A fitted model's guesses for known or invented materials (not first-principles results):

[ML-r2SCAN+rVV10] a-Y0.9Ti0.1O1.55 (remark: a learned potential made the glass): E = 114 GPa
[ML-r²SCAN] Fe0.77Ca0.17P0.06 metallic glass (remark: a learned potential made the glass; the modulus is about 15% above a fully relaxed glass's): E = 82 GPa
[ML-r2SCAN+rVV10] a-Si0.7P0.18La0.12O2.03 (remark: a learned potential made the glass): E = 59 GPa
[ML-r2SCAN+rVV10] amorphous silicon-hydrogen (95 at.% Si and 5 at.% H, density 2.742 g/cm³) (remark: a learned potential made the glass): E = 143 GPa
[ML-r2SCAN+rVV10] a-Sn0.75Zn0.2Ga0.05O1.77 (remark: a learned potential made the glass): E = 124 GPa
[ML-r2SCAN+rVV10] a-Si–B–C (87 at.% Si, 4 at.% B and 9 at.% C, density 2.183 g/cm³) (remark: a learned potential made the glass): E = 115 GPa
[ML-r2SCAN+rVV10] amorphous Si59Sr33B8 oxynitride with 20% N (remark: a learned potential made the glass): E = 72 GPa
[ML-r2SCAN+rVV10] a-In0.06Sb0.28S0.66 (remark: a learned potential made the glass): E = 22.2 GPa